* intermetallic YScMg (space group I4mm, #107): ML-HSE estimated bandgap energy 0.0 eV
* platinum scandium sulfide (PtSc2S4) (space group P4/ncc, #130): ML-HSE estimated bandgap energy 1.3 eV
* Zr3O5 (space group C2/c): ML-HSE estimated bandgap energy 0.7 eV
* Tl2Hg2ZnS4 (space group Ibam): ML-HSE estimated bandgap energy 1.8 eV
* nickel bismuth telluride (NiBi3Te) (space group P21/m, #11): ML-HSE estimated bandgap energy 0.0 eV
* bismuth iron scandium oxide (BiFe2ScO6) (space group R3, #146): ML-HSE estimated bandgap energy 3.1 eV
* potassium scandium indium selenide (K2Sc3InSe6) (space group C2/m, #12): ML-HSE estimated bandgap energy 1.4 eV
* LaNb2GeSe9 (space group P-6, #174): ML-HSE estimated bandgap energy 0.0 eV